Machine-learning estimates, not calculations

| Compound | Method | Remark | Work of separation per unit area [J m⁻²] |
|---|---|---|---|
| orthorhombic YGe3(010) on a tetragonal TaMoN(001) substrate | estimated r²SCAN+rVV10 | - | 1.8 |
| cubic RuAl(100) on a tetragonal Ni3P(100) substrate | estimated r²SCAN+rVV10 | - | 4.9 |
| tetragonal LaCuOSe(100) on a monoclinic Li3TaO4(001) substrate | estimated r²SCAN+rVV10 | - | 0.8 |
| tetragonal ZrGeO4(001) on an orthorhombic BeSiN2(010) substrate | estimated r²SCAN+rVV10 | - | 3.1 |
| hexagonal Zr(10-11) on a hexagonal BN(0001) substrate | estimated r²SCAN+rVV10 | this method failed a lab check: work of separation | 0.5 |
| Fm-3m ScSe(100) on P-1 CaGe2O5(010) | estimated r²SCAN+rVV10 | this method failed a lab check: work of separation | 0.9 |
| P4mm BaTiO3(210) on Pm-3m BaSnO3(110) | estimated r²SCAN+rVV10 | - | 1.7 |
| R-3m RbTmO2(0001) on Pmmm KAuO2(010) | estimated r²SCAN+rVV10 | - | 0.7 |
| hexagonal Tm(0001) on a trigonal PtS2(0001) substrate | estimated r²SCAN+rVV10 | this method failed a lab check: work of separation | 3.2 |
| P-6m2 WN(10-10) on P-3m1 CaI2(0001) | estimated r²SCAN+rVV10 | this method failed a lab check: work of separation | 0.3 |
| cubic ScS(100) on an orthorhombic La3TaO7(001) substrate | estimated r²SCAN+rVV10 | this method failed a lab check: work of separation | 1.6 |
| cubic YZn(111) on a rhombohedral Sb2Te3(0001) substrate | estimated r²SCAN+rVV10 | this method failed a lab check: work of separation | 2.6 |
| cubic Rh(100) on an orthorhombic BaTiO3(100) substrate | estimated r²SCAN+rVV10 | this method failed a lab check: work of separation | 1.9 |
| hexagonal YB2(10-10) on a tetragonal MnO2(110) substrate | estimated r²SCAN+rVV10 | this method failed a lab check: work of separation | 3.4 |
| hexagonal FeSn(20-21) on a rhombohedral Pd20Te7(11-20) substrate | estimated r²SCAN+rVV10 | - | 2.3 |
| Cmcm YSi(010) on P213 RuSi(110) | estimated r²SCAN+rVV10 | this method failed a lab check: work of separation | 2.8 |